Machine-learning estimates, not calculations

Q: What does estimated r2SCAN+rVV10 give for L12 VRh3 (111) grown on β-BeO2H2 (101) (remark: this method failed a lab check: work of separation)?
A: The ideal work of separation is 0.8 J m⁻².

Task: estimate the estimated r2SCAN+rVV10 result for Mn5Si3-type Ti5Si3 (10-10) grown on Co2Si-type Ni2Ge (001).
Answer: ideal work of separation 4.8 J m⁻²

Q: What does estimated r2SCAN+rVV10 give for orthorhombic YSi (010) grown on tetragonal Ta2Se (001)?
A: The ideal work of separation is 1.2 J m⁻².

Q: What does estimated r2SCAN+rVV10 give for rhombohedral Y2C (0001) grown on hexagonal La (0001)?
A: The ideal work of separation is 1.8 J m⁻².

Task: estimate the estimated r2SCAN+rVV10 result for HfSiO4 (100) with a Rh (001) overlayer (remark: this method failed a lab check: a work of adhesion's change between two substrates).
Answer: ideal work of separation 1.2 J m⁻²

Task: estimate the estimated r2SCAN+rVV10 result for LiNbO3 (11−20) with a Ga (010) overlayer (remark: this method failed a lab check: a work of adhesion's change between two substrates).
Answer: ideal work of separation 0.8 J m⁻²

Task: estimate the estimated r2SCAN+rVV10 result for GaN (11−20) with a Pd (111) overlayer (remark: this method failed its lab check).
Answer: ideal work of separation 2.3 J m⁻²

Q: What does estimated r2SCAN+rVV10 give for trigonal BaZnO2 (10-10) grown on TiO2 (110) [P42/mnm]?
A: The ideal work of separation is 2 J m⁻².

Q: What does estimated r2SCAN+rVV10 give for orthorhombic Nb2B3 (010) grown on body-centered cubic Na (110)?
A: The ideal work of separation is 1.3 J m⁻².

Task: estimate the estimated r2SCAN+rVV10 result for I-42d CuGaTe2(110) on F-43m NdPdBi(110).
Answer: ideal work of separation 1.1 J m⁻²

Task: estimate the estimated r2SCAN+rVV10 result for P6/mmm LaCu2(0001) on P3112 V6C5(0001).
Answer: ideal work of separation 3.7 J m⁻²

Task: estimate the estimated r2SCAN+rVV10 result for tetragonal Pt2Si (112) grown on cubic Li2Te (110) (remark: this method failed a lab check: work of separation).
Answer: ideal work of separation 1.1 J m⁻²

Task: estimate the estimated r2SCAN+rVV10 result for bixbyite-type In2O3 (110) with a Tl (0001) overlayer (remark: this method failed a lab check: a work of adhesion's change between two substrates).
Answer: ideal work of separation 1 J m⁻²

Q: What does estimated r2SCAN+rVV10 give for Pnma GeSe(100) on Fm-3m Li2Te(111)?
A: The ideal work of separation is 0.4 J m⁻².

Q: What does estimated r2SCAN+rVV10 give for cubic TiN (100) grown on tetragonal NbAs (101)?
A: The ideal work of separation is 1.6 J m⁻².

Task: estimate the estimated r2SCAN+rVV10 result for hexagonal YSi2 (10-10) grown on orthorhombic LaInO3 (100) (remark: this method failed a lab check: work of separation).
Answer: ideal work of separation 1.2 J m⁻²